Within ML-r²SCAN+rVV10 and HSE06, Cd(AsF6)2 (P-1) is found to have a highest polar longitudinal frequency of 792 cm-1.